Within ML-r2SCAN with HSE06's shift, amorphous Ge26Si18Te56 (remark: a learned potential made the glass; this method failed a lab check) is found to have an estimated Tauc gap of 0.72 eV.

In0.36As0.35S0.29 glass was studied in ML-r2SCAN with HSE06's shift (remark: a learned potential made the glass; this method failed a lab check), where its estimated Tauc gap equals 0.84 eV.

Mn0.06Ge0.36Te0.28Se0.3 glass was studied in ML-r2SCAN with HSE06's shift (remark: a learned potential made the glass; this method failed a lab check), where its estimated Tauc gap equals 0.81 eV.

aluminum phosphorus oxynitride glass (P/(Al+P) = 0.19, N/(N+O) = 0.24) was studied in ML-r2SCAN with HSE06's shift (remark: a learned potential made the glass; this method failed a lab check), where its estimated Tauc gap equals 5.26 eV.

amorphous Ge5Bi67S28 was studied in ML-r2SCAN with HSE06's shift (remark: a learned potential made the glass; this method failed a lab check), where its estimated Tauc gap equals 0.76 eV.

Hf0.49Al0.37Si0.14O1.815 glass was studied in ML-r2SCAN with HSE06's shift (remark: a learned potential made the glass; this method failed a lab check), where its estimated Tauc gap equals 5.80 eV.

Within ML-r2SCAN with HSE06's shift, amorphous Sb49Te19S27Se5 (remark: a learned potential made the glass; this method failed a lab check) is found to have an estimated Tauc gap of 0.79 eV.

Within ML-r2SCAN with HSE06's shift, amorphous Ta62Co38 oxide (remark: a learned potential made the glass; this method failed a lab check) is found to have an estimated Tauc gap of 4.39 eV.

Within ML-r2SCAN with HSE06's shift, Si0.69Zr0.31O2 glass (remark: a learned potential made the glass; this method failed a lab check) is found to have an estimated Tauc gap of 5.86 eV.

Within ML-r2SCAN with HSE06's shift, Ga0.67Si0.17W0.16O1.825 glass (remark: a learned potential made the glass; this method failed a lab check) is found to have an estimated Tauc gap of 4.37 eV.

Within ML-r2SCAN with HSE06's shift, hafnium phosphorus oxynitride glass (P/(Hf+P) = 0.35, N/(N+O) = 0.35) (remark: a learned potential made the glass; this method failed a lab check) is found to have an estimated Tauc gap of 3.99 eV.

Within ML-r2SCAN with HSE06's shift, aluminum silicon calcium zirconium oxynitride glass (Si/(Al+Si+Ca+Zr) = 0.4, Ca/(Al+Si+Ca+Zr) = 0.1, Zr/(Al+Si+Ca+Zr) = 0.09, N/(N+O) = 0.48) (remark: a learned potential made the glass; this method failed a lab check) is found to have an estimated Tauc gap of 4.04 eV.

Ba0.73Al0.23B0.04O1.135 glass was studied in ML-r2SCAN with HSE06's shift (remark: a learned potential made the glass; this method failed a lab check), where its estimated Tauc gap equals 4.15 eV.

Within ML-r2SCAN with HSE06's shift, amorphous As51Ge16Se33 (remark: a learned potential made the glass; this method failed a lab check) is found to have an estimated Tauc gap of 1.12 eV.

Zr0.53Se0.15S0.32 glass was studied in ML-r2SCAN with HSE06's shift (remark: a learned potential made the glass; this method failed a lab check), where its estimated Tauc gap equals 2.81 eV.

silicon magnesium boron oxynitride glass (Mg/(Si+Mg+B) = 0.28, B/(Si+Mg+B) = 0.14, N/(N+O) = 0.58) was studied in ML-r2SCAN with HSE06's shift (remark: a learned potential made the glass; this method failed a lab check), where its estimated Tauc gap equals 4.92 eV.

Within ML-r2SCAN with HSE06's shift, glassy Ta0.39Mg0.31Zr0.14Sb0.16 (remark: a learned potential made the glass; this method failed a lab check) is found to have an estimated Tauc gap of 2.42 eV.

Within ML-r2SCAN with HSE06's shift, aluminum boron silicon oxynitride glass (B/(Al+B+Si) = 0.3, Si/(Al+B+Si) = 0.11, N/(N+O) = 0.48) (remark: a learned potential made the glass; this method failed a lab check) is found to have an estimated Tauc gap of 4.89 eV.

Within ML-r2SCAN with HSE06's shift, amorphous Si45Al25Zn17La13 oxide (remark: a learned potential made the glass; this method failed a lab check) is found to have an estimated Tauc gap of 6.01 eV.

Within ML-r2SCAN with HSE06's shift, amorphous P22Sb17Te61 (remark: a learned potential made the glass; this method failed a lab check) is found to have an estimated Tauc gap of 0.61 eV.

Within ML-r2SCAN with HSE06's shift, Al0.49Nb0.4Hf0.11O1.955 glass (remark: a learned potential made the glass; this method failed a lab check) is found to have an estimated Tauc gap of 4.38 eV.

Within ML-r2SCAN with HSE06's shift, Pb0.26Sb0.28Te0.38Se0.08 glass (remark: a learned potential made the glass; this method failed a lab check) is found to have an estimated Tauc gap of 0.74 eV.

Ag0.08Ge0.26Se0.35S0.31 glass was studied in ML-r2SCAN with HSE06's shift (remark: a learned potential made the glass; this method failed a lab check), where its estimated Tauc gap equals 1.51 eV.

lithium lanthanum oxynitride glass (La/(Li+La) = 0.48, N/(N+O) = 0.13) was studied in ML-r2SCAN with HSE06's shift (remark: a learned potential made the glass; this method failed a lab check), where its estimated Tauc gap equals 3.38 eV.

Hf0.46Si0.34B0.2O1.9 glass was studied in ML-r2SCAN with HSE06's shift (remark: a learned potential made the glass; this method failed a lab check), where its estimated Tauc gap equals 5.96 eV.

Within ML-r2SCAN with HSE06's shift, amorphous Ge14P3Se78Te5 (remark: a learned potential made the glass; this method failed a lab check) is found to have an estimated Tauc gap of 1.51 eV.

Si0.2As0.21Sb0.16Te0.43 glass was studied in ML-r2SCAN with HSE06's shift (remark: a learned potential made the glass; this method failed a lab check), where its estimated Tauc gap equals 0.82 eV.

silicon aluminum boron zirconium oxynitride glass (Al/(Si+Al+B+Zr) = 0.23, B/(Si+Al+B+Zr) = 0.16, Zr/(Si+Al+B+Zr) = 0.06, N/(N+O) = 0.22) was studied in ML-r2SCAN with HSE06's shift (remark: a learned potential made the glass; this method failed a lab check), where its estimated Tauc gap equals 4.78 eV.

Sc0.41La0.39Lu0.2O1.5 glass was studied in ML-r2SCAN with HSE06's shift (remark: a learned potential made the glass; this method failed a lab check), where its estimated Tauc gap equals 5.19 eV.

La0.46Hf0.35Mg0.19O1.58 glass was studied in ML-r2SCAN with HSE06's shift (remark: a learned potential made the glass; this method failed a lab check), where its estimated Tauc gap equals 5.41 eV.

Within ML-r2SCAN with HSE06's shift, lutetium aluminum boron oxynitride glass (Al/(Lu+Al+B) = 0.31, B/(Lu+Al+B) = 0.17, N/(N+O) = 0.31) (remark: a learned potential made the glass; this method failed a lab check) is found to have an estimated Tauc gap of 4.14 eV.

Within ML-r2SCAN with HSE06's shift, W0.4Nb0.4La0.12Si0.08O2.54 glass (remark: a learned potential made the glass; this method failed a lab check) is found to have an estimated Tauc gap of 4.18 eV.